Surrogate-model predictions for known or invented materials:

With ML-r2SCAN+rVV10, we obtain for P-3m1 HfS2(0001) on Cmce Ba2PdF6(100) a shortest distance across of 2.75 Å.
With ML-r²SCAN, we obtain for the Sm-Co-Sn compound Sm<sub>2</sub>Co<sub>2</sub>Sn in P4/mbm a states at the Fermi level of 0.544 per eV per atom.
With ML-r²SCAN, we obtain for ZnGeC in P-3m1 a resistivity times mean free path of 24.6 ×10⁻¹⁶ Ω m².
Calculations on Ta<sub>10</sub>Mn<sub>18</sub>Ni<sub>5</sub>Ge<sub>2</sub>As in R-3 with ML-r²SCAN yield a daylight through a 10 nm film of 16.7 %.
With ML-r²SCAN, we obtain for Sr<sub>6</sub>LaN<sub>5</sub> (strontium lanthanum nitride) in P6<sub>3</sub>/mcm an electronic polarisability of 39.2 Å³ per formula unit.
With ML-r²SCAN, we obtain for amorphous Co71B22Fe7 (remark: a learned potential made the glass) a mean bond length of 2.401 Å.
Calculations on VMnGaC (vanadium manganese gallium carbide) in P-3m1 with ML-r²SCAN yield a cohesive energy of 5.01 eV/atom.
Calculations on the Pd-Cu-Zn compound PdCu<sub>4</sub>Zn<sub>4</sub> in I4/mmm with ML-r²SCAN yield a Debye temperature of 306 K.
With ML-HSE06 with spin–orbit coupling, we obtain for the In<sub>0.9375</sub>Ga<sub>0.0625</sub>As/Al<sub>0.6875</sub>Ga<sub>0.3125</sub>Sb heterojunction on a (110) AlSb substrate an estimated first layer's gap of 0.163 eV.
Calculations on NaCuCoF<sub>6</sub> (sodium copper cobalt fluoride) in C2/c with ML-r2SCAN+U yield a Poisson ratio of 0.307.
With ML-r2SCAN with spin–orbit coupling, we obtain for Fe<sub>2</sub>ScSbS<sub>5</sub> in P-1 a valence spin splitting of 0.00 meV.
Calculations on InAlSeTe2 in Cmc21 with ML-r2SCAN+rVV10 and r2SCAN yield a largest clamped film e31f of 0.192 C/m².
With ML-r2SCAN+rVV10, we obtain for Rb2Cu2TiSe4 in P42/mcm a transverse sound speed of 2.05 km/s.
With ML-r2SCAN+rVV10, we obtain for Rb<sub>2</sub>OsBr<sub>4</sub>F<sub>2</sub> in I4/mmm an electron mass (in the ab plane) of 23.2 m_e.
Calculations on Mg<sub>2</sub>CdTe<sub>3</sub> (magnesium cadmium telluride) in Imm2 with ML-r2SCAN+rVV10 yield a Young's modulus of 36.0 GPa.
Calculations on Mo<sub>5</sub>Ge<sub>3</sub>C in P6<sub>3</sub>/mcm with ML-r²SCAN yield a longitudinal sound speed of 6.19 km/s.
Calculations on the La-Au-In compound LaAu<sub>5</sub>In<sub>6</sub> in Cmmm with ML-r²SCAN yield an elastic constant (C11) of 106 GPa.
With ML-r2SCAN+rVV10 with HSE06 band edges, we obtain for La at the Ba position (La<sub>Ba</sub>) in Ba-Mg-Bi compound BaMg<sub>5</sub>Bi<sub>4</sub> in P-3m1 (growth conditions giving the lowest defect formation energy) (remark: further charges may be stable) a formation energy with Fermi level at valence band top (charge 0) of -0.01 eV.
Calculations on Ag2Pd2P2O11 in Pnma with ML-r2SCAN+rVV10 yield an electron mass (along c) of 3.8 m_e.
With ML-r²SCAN, we obtain for neodymium oxytelluride in I4/mmm an isochoric specific heat at 298 K of 0.244 J/(g K).
Calculations on the Zn-Sn compound Zn<sub>7</sub>Sn<sub>4</sub> in P-6m2 with ML-r²SCAN yield an elastic constant (C11) of 88 GPa.
Calculations on Ba2AgZn3Al4 in P-4m2 with ML-r²SCAN yield a universal anisotropy index of 0.56.
With ML-HSE, we obtain for BaV8O21 in P-1 a density of 3.68 g/cm³.
Calculations on H8C5SeN3O3 in P21 with ML-r2SCAN with spin–orbit coupling yield a valence spin splitting coefficient α of 0.0869 eV Å.